Machine-learning estimates, not calculations

| Formula | Theory | Remark | Interfacial work of separation [J m-2] |
|---|---|---|---|
| Hf (0001) on Mo-terminated Mo₃Si (001) | ML-r2SCAN+rVV10 | this method has passed no lab check, and failed one on pairs that react | 4.2 |